Surrogate-model predictions

1. 4H-SiC, W on the Si site beside Al at a Si site: ML-estimated HSE06 charge-conserving binding energy for Al_Si(-1) + W_Si(0) → Al_Si–W_Si(-1) 0.09 eV
2. polar orthorhombic HfO2 (Pca21), In_Hf-Ti_Hf pair: ML-predicted HSE06 binding energy of the pair in charge state -1 0.12 eV
3. wurtzite GaN (P63mc), nearest-neighbor pair of S in place of one N atom and Hf at a Ga site: surrogate HSE06 binding energy (positive if they attract) (Hf_Ga(+1) + S_N(+1) → Hf_Ga–S_N(+2)) -0.75 eV